# Approximate values from a learned model for possibly hypothetical materials

[ML-DFT-r2SCAN] HgPdZr [#62]: colour parameter L* = 76.6
[ML-DFT-r2SCAN] Au₅Mg₅Ru₆ [#22]: colour parameter L* = 83.5
[ML-DFT-r2SCAN] CoGa₃Y₄ [#123]: colour parameter L* = 78.9
[ML-DFT-r2SCAN] Sr2MgZr2 [C2/m]: colour parameter L* = 80.2
[ML-DFT-r2SCAN] ordered CuGa₁.₅Al₁.₅ [#12]: colour parameter L* = 90.7
[ML-DFT-r2SCAN] HfAl2 [Cmmm]: colour parameter L* = 78.9
[ML-DFT-r2SCAN] Fe₃In₃Sc₆Zr₄ [#164]: colour parameter L* = 76.5
[ML-DFT-r2SCAN] Nb5Fe3 [P4/mmm]: colour parameter L* = 81.7
[ML-DFT-r2SCAN] C₂TiY [#194]: colour parameter L* = 66.9
[ML-DFT-r2SCAN] Y2Pd6SnP [R-3m]: colour parameter L* = 76.7
[ML-DFT-r2SCAN] N₂Sc₄SeSi [#187]: colour parameter L* = 72.2
[ML-DFT-r2SCAN] Ag₃Mg₂Sn [#69]: colour parameter L* = 87.3
[ML-DFT-r2SCAN] Nb4Co5 [I4/mmm]: colour parameter L* = 80.5
[ML-DFT-r2SCAN] CV₂ [#62]: colour parameter L* = 79.5
[ML-DFT-r2SCAN] La₂NaP₂ [#127]: colour parameter L* = 65.7
[ML-DFT-r2SCAN] CuLi₄Rh₅ [#123]: colour parameter L* = 84.6
[ML-DFT-r2SCAN] AsGeLaNi₂ [#129]: colour parameter L* = 72.3
[ML-DFT-r2SCAN] BS₃Se₃Y₈ [#166]: colour parameter L* = 65.9
[ML-DFT-r2SCAN] B₃GeNi₄Sr₂ [#115]: colour parameter L* = 77.0
[ML-DFT-r2SCAN] BaO₆Sc₄ [#63]: colour parameter L* = 48.4
[ML-DFT-r2SCAN] Ge₃MgSi [#12]: colour parameter L* = 74.0
[ML-DFT-r2SCAN] NbCo3Ge2 [P4/mmm]: colour parameter L* = 75.2
[ML-DFT-r2SCAN] Fe₃OSi₆Zn₉ [#121]: colour parameter L* = 78.8
[ML-DFT-r2SCAN] BaPt2Ga [R-3m]: colour parameter L* = 76.0